A fitted model's guesses for real and hypothetical materials (not calculations)

With ML-r²SCAN+rVV10, we obtain for monoclinic Sn2SiS6 (C2/c) an estimated Eg^SOC of 2.06 eV.
With ML-r²SCAN+U, we obtain for triclinic Pa3Mn3VSn2As3O24 (P-1) an estimated Eg^SOC of 1.18 eV.
With ML-HSE06, we obtain for trigonal Na3UN3 (P-31m) an estimated Eg^SOC of 2.07 eV.
With ML-r²SCAN+rVV10, we obtain for tetragonal Sr2Bi (I4/mmm) an estimated Eg^SOC of 0.01 eV.